Estimated by a model fitted to DFT

## 2H-tungsten(IV) sulfide in P6$_3$/mmc, #194, nearest-neighbor $\mathrm{O_{S}}$–$\mathrm{La_{W}}$ pair
estimated HSE06 results
remark: shallow levels aren't counted
transition level above valence band (+1/0): 0.07 eV

## beta-gallium sesquioxide, nearest-neighbor $\mathrm{Na_{Ga}}$–$\mathrm{Be_{Ga}}$ pair
ML-HSE06 results
remark: shallow levels aren't counted
transition level above valence band (+1/0): 0.77 eV

## c-boron nitride, nearest-neighbor $\mathrm{Cu_{i}}$–$\mathrm{Ca_{B}}$ pair
ML-predicted HSE06 results
remark: shallow levels aren't counted
transition level above valence band (+1/0): 2.15 eV

## cubic yttrium sesquioxide in Ia-3, #206, nearest-neighbor $\mathrm{V_{Y}}$–$\mathrm{Li_{Y}}$ pair
estimated HSE06 results
remark: shallow levels aren't counted
transition level above valence band (-3/-4): 2.56 eV

## alpha-quartz silicon(IV) oxide in P3$_2$21, #154, nearest-neighbor $\mathrm{Fe_{i}}$–$\mathrm{V_{O}}$ pair
ML-HSE06 results
remark: shallow levels aren't counted
transition level above valence band (+1/0): 4.53 eV

## diamond cubic Si in Fd-3m, N on Si's site next to interstitial Fe
ML-estimated HSE06 results
remark: shallow levels aren't counted
transition level above valence band (0/-1): 1.1 eV

## alpha-gallium mononitride, nearest-neighbor $\mathrm{Mn_{Ga}}$–$\mathrm{Cu_{Ga}}$ pair
ML-predicted HSE06 results
remark: shallow levels aren't counted
transition level above valence band (-2/-3): 2.82 eV

## monoclinic hafnium(IV) oxide in P2$_1$/c, #14, nearest-neighbor $\mathrm{Na_{Hf}}$–$\mathrm{F_{O}}$ pair
ML-HSE06 results
remark: shallow levels aren't counted
transition level above valence band (0/-2): 1.43 eV

## wurtzite beryllium monoxide in P6$_3$mc, #186, nearest-neighbor $\mathrm{K_{i}}$–$\mathrm{Re_{Be}}$ pair
estimated HSE06 results
remark: shallow levels aren't counted
transition level above valence band (-2/-3): 9.57 eV

## cubic BAs in F-43m, O on As's site next to W on B's site
estimated HSE06 results
remark: shallow levels aren't counted
transition level above valence band (+1/0): 1.11 eV

## A-lanthanum sesquioxide, nearest-neighbor $\mathrm{Ga_{La}}$–$\mathrm{C_{La}}$ pair
surrogate HSE06 results
remark: shallow levels aren't counted
transition level above valence band (-3/-5): 4.37 eV

## C in Fd-3m, As on C's site next to interstitial Co
ML-predicted HSE06 results
remark: shallow levels aren't counted
transition level above valence band (+1/0): 2.9 eV